Estimates, from a fitted model

Columns: ML-estimated band gap [eV]; ML-estimated formation enthalpy [eV/atom]; ML-estimated Debye characteristic temperature [K]; ML-estimated static relative permittivity
V2Sr3Se4O16 is 2.74 -2.0 330 11.4
SmPCH5O7 is 6.30 -1.9 360 6.5
Rb2SiAg4HgSe6 is 1.76 -0.55 150 11.8
CrSi0.6Ge0.4Te3 is 0.34 -0.29 210 17.5
Yb0.17Er0.83VO4 (I41/amd) is 3.70 -3.2 420 10.9
Cu1.93Pr0.07O is 2.38 -0.70 200 8.3
AlCa3Rb6Sb3As2 is 1.20 -0.79 180 12.1
Ta3Cl8 (P-3m1) is 1.22 -1.4 190 6.3